Estimates for ideal, clean interfaces

ZrGe2(001) deposited on c-BN(110) | ML-estimated r²SCAN+rVV10 (remark: this method failed a lab check: work of separation) | work per unit area to separate the interface into two free surfaces 1.14 J m-2
Nb3Pt(111) deposited on PtCoO2(0001) | ML-estimated r²SCAN+rVV10 | work per unit area to separate the interface into two free surfaces 6.34 J m-2
KCl(110) deposited on BeO(11-20) | ML-estimated r²SCAN+rVV10 | work per unit area to separate the interface into two free surfaces 0.29 J m-2
TiAl(110) deposited on InP(110) | ML-estimated r²SCAN+rVV10 (remark: this method failed a lab check: work of separation) | work per unit area to separate the interface into two free surfaces 1.92 J m-2